# Properties predicted by machine learning for materials that may not exist (not calculations)

Crystal & Space group & System & Functional & Wavenumber below which vibrational modes carry 50% of the heat current [cm-1] \\
\hline
GaCu$_{5}$O$_{3}$S & P-1 & at 300 K & ML-r2SCAN+U & 45.8 \\
Ga$_{2}$Mg$_{2}$O$_{3}$S$_{2}$ & P-3m1 & at 300 K & ML-r2SCAN+rVV10 & 87.2 \\
Mn$_{3}$Co$_{2}$O$_{8}$ & P6$_{3}$mc & at 300 K & ML-r2SCAN+U & 79.4 \\
TiLaCsO$_{4}$ & P4/nmm & at 300 K & ML-r²SCAN & 66.3 \\
ZrNbO4F & C2/m & at 300 K & ML-r²SCAN & 76.0 \\
VCdS$_{3}$ & P-1 & at 300 K & ML-r2SCAN+U & 37.1 \\
GaCd$_{2}$LiSe$_{4}$ & I-42m & at 300 K & ML-r2SCAN+rVV10 & 28.0 \\
V$_{6}$Nb$_{4}$Ca$_{5}$Sr$_{5}$O$_{35}$ & P-1 & at 300 K & ML-r²SCAN & 52.8 \\
LaDyO$_{3}$ & P-1 & at 300 K & ML-r²SCAN & 42.7 \\
ordered Mg$_{0.5}$Hg$_{0.25}$Cd$_{0.25}$S & I-42m & at 300 K & ML-r²SCAN & 50.7 \\
Cu2Te2O5Br2 & P-4 & at 300 K & ML-r²SCAN & 27.9 \\
W$_{2}$Cu$_{2}$CdMnS$_{5}$O$_{4}$ & P2/m & at 300 K & ML-r2SCAN+rVV10 & 42.3 \\
La4O4Se3 & Amm2 & at 300 K & ML-r²SCAN & 54.2 \\
FeMnO$_{3}$H & Cmc2$_{1}$ & at 300 K & ML-r2SCAN+U & 84.4 \\
Y$_{2}$S$_{2}$Se & P-3m1 & at 300 K & ML-r²SCAN & 64.7 \\
Ga$_{4}$MnZnSe$_{8}$ & P-4 & at 300 K & ML-r2SCAN+rVV10 & 37.5 \\